# Predictions of a model fitted to DFT (not calculations)

compound, symmetry, theory, result
Hf₆V₆GeMo₆C₉(2 1 1) surface, "P4̄3m, no. 215", ML-DFT-r2SCAN, adsorption energy of H by r2SCAN -1.20 eV
Sr4Zr5RuAu, Pmm2, ML-DFT-r2SCAN, phonon-limited resistivity at 300 K 92 μΩ cm
MgPtNpO₆, "P3̄1c, no. 163", ML-DFT-r2SCAN, static dielectric constant 14.8
Gd₄Sc₂Mn₃O₁₅, "P1̄, no. 2", ML-DFT-r2SCAN, mean electron effective mass 2.8 m_e